Calculated results with some random noise added

{"formula": "alpha-quartz SiO2", "sg": "P3221", "case": "Mg on Si's site next to interstitial K", "xc": "approximate HSE06", "remark": "the host may rearrange around Mg_Si–K_i(+1); Mg_Si–K_i(+1) may not be converged", "transition level above valence band (+1/0) [eV]": 2.44}
{"formula": "β-Si3N4", "sg": "P63/m", "case": "vacancy of Si next to interstitial O", "xc": "approximate HSE06", "remark": "v_Si–O_i(-4) may not be converged; the host may rearrange around v_Si–O_i(-5); v_Si–O_i(-5) may not be converged; v_Si–O_i can rearrange into a lower defect", "transition level above valence band (-4/-5) [eV]": 4.61}
{"formula": "monoclinic ZrO2", "sg": "P2_1/c", "case": "W(Zr) defect", "xc": "approximate HSE06", "transition level above valence band (+1/0) [eV]": 3.17}
{"formula": "HfZrO4", "sg": "Pc", "case": "F on O's site next to a vacancy of O, an ordered alloy", "xc": "approximate HSE06", "transition level above valence band (0/-3) [eV]": 4.51}
{"formula": "zircon-type HfSiO4", "case": "Si(Hf)-P(Si) complex", "xc": "approximate HSE06", "transition level above valence band (0/-1) [eV]": 4.95}
{"formula": "zinc-blende GaP", "case": "v(P)-Zn(Ga) complex", "xc": "approximate HSE06", "transition level above valence band (0/-1) [eV]": 1.75}
{"formula": "C", "sg": "Fd-3m", "case": "B on C's site next to S on C's site", "xc": "approximate HSE06", "transition level above valence band (+1/0) [eV]": 3.62}
{"formula": "alpha-GaN", "case": "N(i)-Sn(Ga) complex", "xc": "approximate HSE06", "transition level above valence band (+2/+1) [eV]": 1.53}